a-Hf4Sb31Te65
functional: ML-r2SCAN+rVV10
remark: a learned potential made the glass
Young's modulus (Y): 21.3 GPa

amorphous Ga69Ge9In22
functional: ML-r2SCAN+rVV10
remark: a learned potential made the glass
Young's modulus (Y): 55 GPa

amorphous La69Ta23Zr8 oxynitride with 35% N
functional: ML-r2SCAN+rVV10
remark: a learned potential made the glass
Young's modulus (Y): 84 GPa

amorphous As18Ag9S56Te17
functional: ML-r2SCAN+rVV10
remark: a learned potential made the glass
Young's modulus (Y): 20.4 GPa

amorphous 77.2GeO2·21.3SiO2·1.5La2O3
functional: ML-r2SCAN+rVV10
remark: a learned potential made the glass
Young's modulus (Y): 48.7 GPa

amorphous Sn85Si15 oxide
functional: ML-r2SCAN+rVV10
remark: a learned potential made the glass
Young's modulus (Y): 113 GPa

a-Al0.8Hf0.2O0.55N0.7
functional: ML-r2SCAN+rVV10
remark: a learned potential made the glass
Young's modulus (Y): 188 GPa

a-Sb6Se94
functional: ML-r2SCAN+rVV10
remark: a learned potential made the glass
Young's modulus (Y): 12.3 GPa

amorphous 55.3Bi2O3·37.4PbO·7.3Nb2O5
functional: ML-r2SCAN+rVV10
remark: a learned potential made the glass
Young's modulus (Y): 35.9 GPa

a-Ge30As53Te12S5
functional: ML-r2SCAN+rVV10
remark: a learned potential made the glass
Young's modulus (Y): 36.8 GPa

a-Co59Si11B30
functional: ML-DFT-r2SCAN
remark: a learned potential made the glass; the modulus is about 15% above a fully relaxed glass's
Young's modulus (Y): 211 GPa

amorphous 37.2Sc2O3·54ZrO2·8.8La2O3
functional: ML-r2SCAN+rVV10
remark: a learned potential made the glass
Young's modulus (Y): 130 GPa

a-Zr5Sn3Te92
functional: ML-r2SCAN+rVV10
remark: a learned potential made the glass
Young's modulus (Y): 20.3 GPa

a-Ni52B22P26
functional: ML-DFT-r2SCAN
remark: a learned potential made the glass; the modulus is about 15% above a fully relaxed glass's
Young's modulus (Y): 139 GPa

Fe61B39 metallic glass
functional: ML-DFT-r2SCAN
remark: a learned potential made the glass; the modulus is about 15% above a fully relaxed glass's
Young's modulus (Y): 228 GPa

amorphous Te36Ti33Ta27Nb4 oxide
functional: ML-r2SCAN+rVV10
remark: a learned potential made the glass
Young's modulus (Y): 74 GPa

a-B0.41La0.36W0.23O0.756N0.726
functional: ML-r2SCAN+rVV10
remark: a learned potential made the glass
Young's modulus (Y): 75 GPa

amorphous 38.9Ga2O3·61.1MgO
functional: ML-r2SCAN+rVV10
remark: a learned potential made the glass
Young's modulus (Y): 117 GPa

amorphous Ti60Lu33Si7 oxide
functional: ML-r2SCAN+rVV10
remark: a learned potential made the glass
Young's modulus (Y): 117 GPa

amorphous Co62P26Ta12
functional: ML-DFT-r2SCAN
remark: a learned potential made the glass; the modulus is about 15% above a fully relaxed glass's
Young's modulus (Y): 183 GPa

amorphous Al63Y37 oxynitride with 34% N
functional: ML-r2SCAN+rVV10
remark: a learned potential made the glass
Young's modulus (Y): 139 GPa

Ni57Nb26Si17 metallic glass
functional: ML-DFT-r2SCAN
remark: a learned potential made the glass; the modulus is about 15% above a fully relaxed glass's
Young's modulus (Y): 154 GPa

a-Ti15Zr7Ge78
functional: ML-r2SCAN+rVV10
remark: a learned potential made the glass
Young's modulus (Y): 84 GPa

amorphous 61.9TiO2·19P2O5·19GeO2
functional: ML-r2SCAN+rVV10
remark: a learned potential made the glass
Young's modulus (Y): 73 GPa